Surrogate-model predictions

Formula, Symmetry, System, Functional, Remark, Result
monoclinic HfO2, -, W on Hf's site next to interstitial Be, surrogate HSE06, -, defect-pair binding energy for W_Hf(+1) + Be_i(+2) → W_Hf–Be_i(+3) -0.22 eV
2H-MoS2, P63/mmc, Re_Mo-Fe_i pair, surrogate HSE06, shallow levels aren't counted, thermodynamic charge transition level (+1/0) from the valence band 1.33 eV
4H-SiC, -, B_C-In_C pair, ML-HSE06, -, binding energy (Fermi level at the valence band's top) 1.33 eV
ZnO, P63mc, "diffusing Ni interstitials, q = +3, wurtzite", ML-r2SCAN, -, rate-limiting migration barrier 0.93 eV
cubic ZnTe, -, nearest-neighbour configuration of a single Co interstitial and a single Al atom replacing Zn, ML-estimated HSE06, shallow levels aren't counted, ε(+2/+1) measured down from the conduction band edge 0.61 eV
theta-Al2O3, -, Mn on Al's site next to Y on Al's site, ML-HSE06, -, stabilization energy of the pair in Mn_Al(+1) + Y_Al(0) → Mn_Al–Y_Al(+1) 0.17 eV
ZrSiO4, I41/amd, "interstitial Pd diffusion, zircon-type, charge 0", estimated r2SCAN, -, migration barrier 0.12 eV
cubic Y2O3, -, C-on-O substitution next to an extra Cl atom between lattice sites, ML-predicted HSE06, shallow levels aren't counted, +1/0 charge-state transition energy above the VBM 3.34 eV
α-GaN, -, In on Ga's site next to Y on Ga's site, ML-estimated HSE06, -, binding energy of the complex formed via In_Ga(0) + Y_Ga(0) → In_Ga–Y_Ga(0) -0.05 eV
orthorhombic Si2N2O, -, vacant nitrogen site next to a nitrogen vacancy, ML-estimated HSE06, shallow levels aren't counted, (-1/-2) level measured from the valence band maximum 4.52 eV
silicon, -, interstitial C next to interstitial Si, ML-estimated HSE06, shallow levels aren't counted, thermodynamic +1/0 level above the valence band 0.57 eV
alpha-quartz SiO₂, -, substitutional P on the Si site neighboring vanadium at an interstitial site, estimated hybrid DFT (HSE06), -, pairing energy for Fermi level in the middle of the gap (positive = bound) -0.38 eV
"SiGe, ordered as zinc blende (the real alloy is random)", -, Ba on the Ge site paired with a Be atom occupying a Ge site, ML-HSE06, shallow levels aren't counted, ε(0/-1) − E_V 0.49 eV
alpha-SnO, P4/nmm, complex of As replacing an O atom and a vacant Sn site, ML-estimated HSE06, -, binding energy when E_F lies at mid-gap 0.86 eV
rutile SnO2, -, nearest-neighbor pair of interstitial Be and Ta substituting for Sn, estimated HSE06, -, binding energy of the +3 complex -0.67 eV
h-BN, P63/mmc, Ba replacing a B atom paired with Mg substituting for B, ML-predicted HSE06, shallow levels aren't counted, transition level above valence band (0/-1) 2.65 eV
zinc-blende GaAs, -, Ta on the Ga sublattice as a nearest neighbour of a single Si atom replacing As, ML-estimated HSE06, -, binding energy of the complex formed via Si_As(-1) + Ta_Ga(+2) → Si_As–Ta_Ga(+1) 0.81 eV
GaSb, F-43m, "Re migration by the vacancy mechanism, zinc-blende, on Ga's site, paired with a vacancy of Ga, charge 0", estimated r2SCAN, -, kinetic barrier to long-range diffusion 1.64 eV
beta-Si3N4, -, B_Si-C_Si pair, ML-predicted HSE06, -, binding energy with the Fermi level at the valence band's top 0.91 eV
C, Fd-3m, As_C-Ni_i pair, ML-predicted HSE06, -, neutral binding energy 2.64 eV
monoclinic ZrO2, P21/c, Ge replacing a Zr atom paired with a Cu atom at an interstitial site, ML-predicted HSE06, -, energy gain upon Ge_Zr(-2) + Cu_i(+1) → Ge_Zr–Cu_i(-1) 1.06 eV
cubic Sc2O3, -, complex of substitutional Ca on the Sc site and F at an interstitial site at nearest-neighbour separation, estimated HSE06, shallow levels aren't counted, position of the +1/0 level above the VBM 0.34 eV
HfSiO4, I41/amd, Sr in place of one Si atom next to a vacant Si site, ML-HSE06, shallow levels aren't counted, energy of the -1/-2 transition above the valence band top 2.6 eV
Ge, -, "vacancy-mediated Cl_Ge (V_Ge partner) carrying total charge +1, diamond-cubic", surrogate r2SCAN, -, kinetic barrier to long-range diffusion 1.93 eV
2H-WSe2, -, Ta_W-Ti_W pair, estimated HSE06, -, binding energy with pair and constituents neutral 0.09 eV
GaP, F-43m, "Sr migration by the vacancy mechanism, zinc-blende, on Ga's site, paired with a vacancy of Ga, charge -4", estimated r2SCAN, -, kinetic barrier to long-range diffusion 2.4 eV
zinc-blende InP, F-43m, Hf on the In sublattice with the Y-on-In substitution as its nearest neighbour, surrogate HSE06, -, pair binding energy (Hf_In(+1) + Y_In(0) → Hf_In–Y_In(+1)) 0.02 eV
β-Ga2O3, -, Nb_Ga substitutional defect and the La-on-Ga substitution side by side, estimated HSE06, -, binding energy in the neutral charge state 0.15 eV
HfZrO4, Pc, "extra C atom between lattice sites adjacent to one N atom in place of a host O atom, an ordered alloy", ML-predicted HSE06, -, complex binding energy for total charge +1 1.8 eV
MgO, Fm-3m, complex of Ti replacing a Mg atom and interstitial Mn, ML-estimated HSE06, shallow levels aren't counted, ε(+3/+2) − E_V 2.59 eV